Q: What does ML-r2SCAN+rVV10 give for B3O8Tc (P21) (remark: without LO-TO splitting)?
A: The ω_max(Γ) is 1460 cm⁻¹.

Task: estimate the ML-HSE06 with spin–orbit coupling result for Hg0.4375Cd0.1875Mg0.375Te/Zn0.4375Cd0.5625Te on CdTe(110) (remark: this method failed a lab check).
Answer: valence band offset Ev(Hg0.4375Cd0.1875Mg0.375Te) − Ev(Zn0.4375Cd0.5625Te) -0.1 eV

Task: estimate the ML-r2SCAN result for amorphous silicon titanium aluminum oxide (Si0.61Ti0.23Al0.16O1.92) (remark: a learned potential made the glass).
Answer: static dielectric constant ε0 6.1

Q: What does ML-r2SCAN give for Mn5Sb4 (Immm) (remark: without LO-TO splitting)?
A: The ω_max(Γ) is 226 cm⁻¹.